Estimated by a model fitted to DFT

At the surrogate r²SCAN+rVV10 level, P63/mmc Pt2B(10-10) on Fm-3m Cu(110) shows a work of separation of 3.04 J m⁻².

At the surrogate r²SCAN+rVV10 level, cubic Pt (110) on a cubic CaF2 (111) substrate (remark: this method failed a lab check: work of separation) shows a work of separation of 0.49 J m⁻².

At the surrogate r²SCAN+rVV10 level, cubic Ir (100) on a hexagonal NbN (10-11) substrate shows a work of separation of 5.03 J m⁻².

According to surrogate r²SCAN+rVV10, cubic K (110) on an orthorhombic BaH2 (100) substrate (remark: this method failed a lab check: work of separation) has a work of separation of 0.28 J m⁻².

According to surrogate r²SCAN+rVV10, cubic TbZn (110) on a cubic LaSn3 (110) substrate has a work of separation of 1.97 J m⁻².

At the surrogate r²SCAN+rVV10 level, orthorhombic Cu3AsS4 (110) on a hexagonal AlN (10-10) substrate shows a work of separation of 0.94 J m⁻².

At the surrogate r²SCAN+rVV10 level, Os(0001) on MgTiO3(10−14) (ilmenite structure) (remark: this method failed a lab check: a work of adhesion's change between two substrates) shows a work of separation of 1.39 J m⁻².

At the surrogate r²SCAN+rVV10 level, rhombohedral KLaO2 (10-14) on a cubic InP (100) substrate shows a work of separation of 0.77 J m⁻².